# Machine-learning estimates for known or invented materials (not calculations)

crystal	method	remark	work of separation [J/m²]
AgBiAs2Se6 bilayer	ML-r2SCAN+rVV10	this method failed a lab check	0.29
InP3 bilayer	ML-r2SCAN+rVV10	this method failed a lab check	0.38
Ga2Se3 bilayer	ML-r2SCAN+rVV10	this method failed a lab check	0.26
NaNbCl6 bilayer	ML-r2SCAN+rVV10	this method failed a lab check	0.22
Al3Te4 bilayer	ML-r2SCAN+rVV10	this method failed a lab check	0.24
bilayer Ca2N	ML-r2SCAN+rVV10	this method failed a lab check	0.50
bilayer TaCl2I2	ML-r2SCAN+rVV10	this method failed a lab check	0.20
CdInAcTe4 bilayer	ML-r2SCAN+rVV10	this method failed a lab check	0.28
bilayer AgTe2I	ML-r2SCAN+rVV10	this method failed a lab check	0.32
W2CoCl10 bilayer	ML-r2SCAN+rVV10	this method failed a lab check	0.22
bilayer CdBr2O6	ML-r2SCAN+rVV10	this method failed a lab check	0.56
bilayer LiB(OH)4	ML-r2SCAN+rVV10	this method failed a lab check	0.57